Estimates only: a machine-learned model predicted what each named method would give, and no value below is a calculation or measurement. Some random noise has been added.

The value we adopt for the ML-r2SCAN meta-GGA segregation energy of an interstitial Ta atom in the interfacial region of NiSi2 (fluorite type)/Si(110) (remark: an idealized interface) is -3.0 eV.
For LaGe on SiGe(110) with the Bi_Si substitutional defect at the interface (remark: an idealized interface), the ML-r2SCAN meta-GGA dopant segregation energy (positive if the dopant prefers the semiconductor interior to every interface site) is -1.4 eV.
Turning to Ni at an interstitial site adjacent to Cr at an interstitial site in diamond-cubic germanium (Fd-3m), the ML-HSE06 hybrid DFT binding energy (neutral pair from neutral constituents, positive = bound) amounts to 1.0 eV.
Based on ML-r2SCAN meta-GGA, the segregation energy (final minus initial energy as the dopant leaves the semiconductor interior for the best interface site) for the Bi_Si substitutional defect at the interface between NiGa and SiGe(001) (remark: an idealized interface) is estimated at -1.2 eV.
Within the ML-HSE06 hybrid DFT approximation, the pair binding energy (energy of the isolated neutral defects minus that of the neutral pair) for the nearest-neighbour configuration of In at a site normally held by Te and the S adatom in MoTe2 monolayer takes the value 1.9 eV.
The ML-r2SCAN meta-GGA functional places the interfacial work of separation for Cr(110) on TaN(10-10) (tungsten carbide structure) with B at 0.92 monolayer coverage between them (remark: not checked against measurements) at 1.74 J/m^2.
ML-r2SCAN+rVV10 predicts the separation energy per unit area (after relaxation, impurity kept on the side that minimizes the energy) for Al(111) on VB(101) (CrB type) with Cl impurities at 9.6e14 cm⁻² between them (remark: this method has passed no lab check, and failed one on pairs that react) to be 0.54 J/m^2.
